Every entry in this file is a machine-learned estimate of what the listed functional would return, not a calculated or measured result. Some random noise has been added.

The entry for the Pt₃Sn(111)/AlF₃(01-12) (rhombohedral trifluoride type) interface after the addition of 0.15 ML of sulfur (remark: this method failed a lab check: a work of adhesion's change between two substrates) records the ML-predicted r2SCAN+rVV10 interfacial work of separation as 0.28 J/m^2.
Next is the Pt(111)/SiO₂(101) (α-cristobalite structure) junction incorporating an amount of oxygen equivalent to 1/3 ML (remark: this method failed a lab check: a work of adhesion's change between two substrates), where ML-predicted r2SCAN+rVV10 puts the separation energy per unit area (after relaxation, impurity kept on the side that minimizes the energy) at about 0.52 J/m^2.
With the ML-predicted r2SCAN+rVV10 functional, the relaxed work of adhesion for an overlayer of Au(111) on TiSi₂(010) (C49 structure) with chlorine at 3/4 monolayer coverage at the buried interface (remark: this method has passed no lab check, and failed one on pairs that react) works out to 0.49 J/m^2.
With exchange and correlation described by ML-predicted r2SCAN, the relaxed work of adhesion for the Cu(111)/TaN-terminated TaN(11-21) (ε-TaN structure) stack with chlorine at a coverage of 0.75 ML between the layers (remark: not checked against measurements) is 1.7 J/m^2.
For Sn(100)/V-terminated V₂AlC(0001) (211 MAX type) with nitrogen at a dose of 5.2e14 cm^-2 between film and substrate (remark: this method has passed no lab check, and failed one on pairs that react), ML-predicted r2SCAN+rVV10 gives the relaxed separation energy per unit area as about 1.75 J/m^2.
At the ML-predicted r2SCAN+rVV10 level, the film-substrate work of separation (including relaxation, with the impurity remaining on the surface where it is more stable) for Ag(001) bonded to HfO₂(210) (polar orthorhombic hafnia structure) with 0.57 ML of aluminum in between (remark: this method failed a lab check: a work of adhesion's change between two substrates) is 2.1 J/m^2.
The table lists the ML-predicted r2SCAN interfacial work of separation for Sn(100) on MoB(110) (α-MoB type) with 8.9 nitrogen atoms per square nanometre trapped beneath the film (remark: not checked against measurements) as 0.7 J/m^2.
Entry for Nb₂O₅(111) (B-type pentoxide type) coated with Ta(110), with nitrogen impurities at 6.9e14 cm⁻² at the boundary (remark: this method failed a lab check: a work of adhesion's change between two substrates): ML-predicted r2SCAN+rVV10 relaxed adhesion energy (work per area to split the interface, minimized over which surface keeps the impurity) = about 1.78 J/m^2.
We report the ML-predicted r2SCAN+rVV10 relaxed interfacial work of separation for Nb(110) on LiF(110) (rock salt type) with nitrogen at a dose of 9.0e14 cm^-2 trapped beneath the film (remark: this method failed a lab check: a work of adhesion's change between two substrates) as 1.3 J/m^2.
Evaluating the interfacial work of separation (both surfaces relaxed, impurity retained by the one that binds it more strongly) for the Sb(0001)/Hf-terminated HfB₂(0001) (aluminium diboride type) interface with 9.8e14 silicon atoms per square centimetre (remark: not checked against measurements) with ML-predicted r2SCAN gives about 0.6 J/m^2.
The relaxed separation energy per unit area for the Sn(100)/MoN(0001) (δ-MoN type) boundary decorated with oxygen at a dose of 3.5e14 cm^-2 (remark: not checked against measurements), according to ML-predicted r2SCAN, is 1.22 J/m^2.
ML-predicted r2SCAN+rVV10 puts the impurity-modified work of separation for Ag(111) on IrO₂(110) (rutile type) with 10.0 atoms/nm² of silicon where the two meet (remark: this method has passed no lab check, and failed one on pairs that react) at 1.5 J/m^2.
